Estimated by a model fitted to DFT

CdO(100) covered by SrCN₂(011̄2)
functional: ML-predicted r2SCAN+rVV10
work of separation: 0.7 J/m²

SrSn₂As₂(0001) covered by Hf(101̄1)
functional: ML-predicted r2SCAN+rVV10
work of separation: 1.7 J/m²

Pnnm Zr2Se(100) on Pm-3m Sr3SnO(110)
functional: ML-predicted r2SCAN+rVV10
work of separation: 0.8 J/m²

I4/mmm TiH2(101) on C2/m CuAl(10-1)
functional: ML-predicted r2SCAN+rVV10
work of separation: 1.9 J/m²

Ti₃Al(0001) covered by Pd(100)
functional: ML-predicted r2SCAN+rVV10
work of separation: 5.4 J/m²

Nb₂O₅(001) covered by WTe₂(001)
functional: ML-predicted r2SCAN+rVV10
remark: this method failed a lab check: work of separation
work of separation: 0.3 J/m²

AlGaN₂(100) [wurtzite (11-20)] covered by NbRh₃(110)
functional: ML-predicted r2SCAN+rVV10
remark: this method failed a lab check: work of separation
work of separation: 2.8 J/m²

Cmcm SrSn(111) on I-42m V3S(110)
functional: ML-predicted r2SCAN+rVV10
work of separation: 1.5 J/m²